Cu3O4Zn (C222), (501) facet by ML-r2SCAN → r²SCAN ΔE_ads(O) 2.41 eV
Os on BAs(001) by ML-r2SCAN → interfacial energy σ 2.04 J/m2